These calculated values have been blurred a little, so none is exact

## monoclinic HfO2 (P21/c), interstitial H next to interstitial O
approximate HSE results
pair binding energy (positive means attraction) for H_{i} (q = +1) + O_{i} (q = +1) → (H_{i}–O_{i}) (q = +2): -0.13 eV

## diamond cubic Si, defect pair of B at a substitutional site and O at an interstitial site
approximate HSE results
pair binding energy (positive means attraction) for EF at the CBM: 0.22 eV

## 4H-SiC, defect pair of Al replacing Si and As replacing Si
approximate HSE results
pair binding energy (positive means attraction) for EF at midgap: 0.08 eV

## ordered Hf0.5Zr0.5O2 (#7), defect pair of Ta replacing Hf and an O interstitial, an ordered alloy
approximate HSE results
remark: the host may rearrange around Ta_Hf–O_i(-4); some electrons of Ta_Hf–O_i(-4) may be the host's own; the host may rearrange around Ta_Hf–O_i(-7); Ta_Hf–O_i(-7) may not be converged; some electrons of Ta_Hf–O_i(-7) may be the host's own
ε(4-/7-) − Ev: 5.86 eV

## ZrO2 (P21/c), Al migration by the vacancy mechanism, monoclinic, on Zr's site, paired with a vacancy of Zr, charge -5
approximate r²SCAN results
remark: The guest and the vacancy have formal charges of one sign, so they may repel, and be kept together only by the definition
migration barrier Em in the [0 0 1] direction: 1.38 eV

## alpha-GaN, defect pair of C replacing Ga and Ca replacing Ga
approximate HSE results
pair binding energy (positive means attraction) for neutral defects: 4.21 eV

## theta-Al2O3, defect pair of Ga replacing Al and an O vacancy defect
approximate HSE results
pair binding energy (positive means attraction) for Ga_{Al} (q = 0) + Vac_{O} (q = -1) + e⁻ → (Ga_{Al}–Vac_{O}) (q = -2): 1.52 eV